Estimates, from a fitted model

# ML-estimated volume per atom [Å³ per atom]; ML-estimated elastic modulus E [GPa]; ML-estimated Debye temperature [kelvin]
KSc(GeO<sub>3</sub>)<sub>2</sub> | 13.82 114 464
Ca<sub>2</sub>HgO<sub>4</sub> | 14.36 100 319
LiSnPSe<sub>4</sub> [Pna2<sub>1</sub>] | 25.2 29.6 183
ordered Cs<sub>0.5</sub>Li<sub>0.5</sub>Cl | 28.1 23.9 198
C6H7OCs2I2 | 17.54 11.2 147
BaLaCrFeO<sub>6</sub> | 12.66 177 429
Sr<sub>7</sub>V<sub>4</sub>O<sub>12</sub> | 13.51 187 480
K2Mn2NiO6 | 13.67 81 380
FeH<sub>4</sub>C<sub>6</sub>S<sub>2</sub>NCl<sub>4</sub> | 16.09 17.5 219
Tm<sub>2</sub>Se<sub>5</sub>O<sub>13</sub> | 14.59 54 270
Sn0.9In0.1 | 27.1 40.4 162
Ca<sub>2</sub>Nb<sub>2</sub>Se<sub>7</sub> | 24.3 56 220
W<sub>8</sub>Ga<sub>41</sub> | 17.62 138 248
PbS2Cl6 | 27.2 18.1 148
Cs<sub>2</sub>K<sub>14</sub>Tb<sub>3</sub>O<sub>14</sub> | 20.4 47.1 271
Li<sub>2</sub>Te<sub>2</sub>Fe<sub>3</sub>O<sub>23</sub> | 15.18 33.0 275